# Learned estimates of DFT results for known or invented materials (not calculations)

[ML-r2SCAN] MgNi2PdN(001) surface [P4/mmm, #123]: work function φ = 4.18 eV
[ML-r2SCAN] Sc2NbB5(010) surface [Cmcm, #63]: work function φ = 3.45 eV
[ML-r2SCAN] Mn2Co2Ni2AuGe(10-14) surface [R-3m, #166]: work function φ = 4.38 eV
[ML-r2SCAN] BaCdBi2(101) surface [I4/mmm, #139]: work function φ = 3.70 eV